CdBeSe₂ (Pna2₁) by ML-r2SCAN shifted to the HSE06 gap => long-wavelength Δn 0.047